Estimates for ideal, clean interfaces

Ag2ZnSnS4(001) (I-42m) with an YSi2(001) (I4_1/amd) overlayer was studied in ML-estimated r²SCAN+rVV10 (remark: this method failed a lab check: work of separation), where its work per unit area to separate the interface into two free surfaces equals 1.11 J m-2.